Approximate values from a learned model for known or invented materials (not calculations)

With ML-DFT (r2SCAN), we obtain for a neutral Hf-site vacancy (V_{Hf}) in cubic Hf₄C₃N in #221 (under hafnium-rich conditions) a formation energy E_f of 7.23 eV.